Machine-learning estimates for materials that may not exist (not first-principles results).

orthorhombic IrPdZn₃ (space group Cmcm) by ML-DFT-r2SCAN -> R at λ = 650 nm 59 %